Rough figures, taken from calculations and perturbed at random

monoclinic HfO<sub>2</sub> [P2<sub>1</sub>/c, #14], sulfur-carbon pair (S<sub>O</sub>–C<sub>O</sub>) by approximate HSE06 (remark: the host may rearrange around C_O–S_O(+8); C_O–S_O(+8) may not be converged; C_O–S_O(+6) may not be converged; a level of C_O–S_O may be missing) => transition level ε(6+/8+) measured from the VBM 0.72 eV